Calculated results with some random noise added

Task: estimate the approximate HSE06 result for the nearest-neighbour pair of substitutional F on the O site and an extra H atom between lattice sites in o-HfO2 (Pca21).
Answer: binding energy (positive if they attract) (F_O(+1) + H_i(+1) → F_O–H_i(+2)) 0.08 eV